crystal  symmetry  system  theory  remark  result
BaMgSc$_{2}$Zn$_{4}$Se$_{9}$  P3m1, no. 156  antisite Zn on the Se sublattice (Zn$_\text{Se}$)  ML-r²SCAN with HSE06 band edges  further charges may be stable  charge-state transition level (0/−) referenced to the VBM 1.8 eV
Co$_{18}$Ni$_{8}$Sn  Im-3m, no. 229  Co/Ni site exchange, charge: 0  ML-r2SCAN meta-GGA  -  formation energy of a close antisite pair -0.1 eV
melt-quenched amorphous Ge$_{0.41}$Te$_{0.35}$Sn$_{0.14}$Sb$_{0.1}$  -  -  ML-r²SCAN+rVV10  a learned potential made the glass  density ρ 5.7 g/cm3
melt-quenched amorphous As$_{0.42}$In$_{0.26}$Sb$_{0.16}$S$_{0.16}$  -  -  ML-r²SCAN+rVV10  a learned potential made the glass  density ρ 5.5 g/cm3
bilayer FeCl3  -  -  ML-r²SCAN+rVV10  this method failed a lab check  work of separation W$_{sep}$ 0.19 J/m^2
melt-quenched amorphous Se$_{0.51}$Ge$_{0.31}$As$_{0.18}$  -  -  ML-r²SCAN+rVV10  a learned potential made the glass  energy of formation ΔE$_{f}$ -0.1 eV/atom
La$_{3}$HfN$_{4}$  Pmn2$_{1}$, no. 31  -  ML-r2SCAN meta-GGA  -  estimated bandgap energy 0.0 eV
CaBa$_{2}$F$_{6}$ (10-1) surface  P-1, no. 2  from the bulk band edges  ML-HSE06 hybrid DFT  -  ionization energy 8.4 eV
Mg20O19  Pm  -  ML-r2SCAN meta-GGA  -  estimated bandgap energy 0.0 eV
Y3Ti6Zn3Si3Ge5  C2221  (011) surface  ML-RPBE  -  RPBE adsorption energy of H -0.6 eV
IrTh$_{2}$N$_{2}$  P-3m1, no. 164  -  ML-r²SCAN+D4  -  bulk modulus B$_{0}$ 166 GPa
YNbO$_{4}$ (yttrium niobate)  C2/c, no. 15  C replacing O (C$_\text{O}$)  ML-r²SCAN with HSE06 band edges  further charges may be stable  charge-state transition level (+/0) referenced to the VBM 3.1 eV
Sc$_{5}$ZrN$_{4}$ (0001) surface  R-3m, no. 166  -  ML-RPBE  -  RPBE adsorption energy of H -1.3 eV
Pb$_{4}$Hf$_{3}$O$_{10}$ (100) surface  I4/mmm, no. 139  from the bulk band edges  ML-r2SCAN meta-GGA  -  ionization energy 5.2 eV
BaSrPdAu  Amm2  (100) surface  ML-RPBE  -  RPBE E$_{ad}$(CO) -0.8 eV
CuAuCrO$_{5}$  Pna2$_{1}$, no. 33  -  ML-r²SCAN+U and HSE06  -  optical permittivity ε$_{opt}$ 5.8